| crystal | symmetry | case | theory | remark | result |
|---|---|---|---|---|---|
| Sn2PbTe3 | Cmc2_1, orthorhombic | (1 0 0) surface | ML-r²SCAN+rVV10 | - | ionization energy 4.6 eV |
| Zn10Mg7As2S14 | Fmm2, orthorhombic | - | ML-DFT-r2SCAN | - | electronic permittivity by r2SCAN 5.1 |
| CdCuTa2O7 | C2 | - | ML-r²SCAN+U | without LO-TO splitting | highest zone-center phonon frequency 884 cm-1 |
| Pu2MnLi3S6 | C2/m, monoclinic | - | ML-DFT-r2SCAN | - | shear modulus 30 GPa |
| AlIn3SeO8 | P21/c | - | ML-DD-r²SCANH with spin-orbit coupling | - | estimated band gap 4.1 eV |
| AgMn3(H2PO3)8·4H2O | P1, triclinic | - | ML-r²SCAN+rVV10 | - | shear modulus 13 GPa |
| PdNiTi2Ge2 | Pm, monoclinic | Pd-site vacancy, in the growth limit that most favours this defect | ML-r²SCAN+rVV10 with HSE06 band edges | further charges may be stable | formation energy with Fermi level in mid gap 1.7 eV |
| VAu2 on AlGaN2(10-10) | - | - | ML-r²SCAN with HSE06 band edges | this method failed a lab check | electron barrier 1.7 eV |
| KTaO3/SrZrxGe1−xO3 (x = 0.75) heterostructure grown on SrSn0.75Ti0.25O3(001) | - | - | an ML model of a dielectric-dependent hybrid + SOC | this method failed a lab check | hole barrier from the first layer into the second 0.3 eV |
| Ru11FeO48 | P1, triclinic | - | ML-r²SCAN+rVV10 | - | bulk modulus 17 GPa |
| double-layer Na3TeO3(OH) | - | - | ML-r²SCAN+rVV10 | this method failed a lab check | work of separation 0.33 J/m² |
| MnK3N3 | C2/m, monoclinic | (1 1 0) surface | ML-DFT-r2SCAN | - | surface energy 0.4 J/m2 |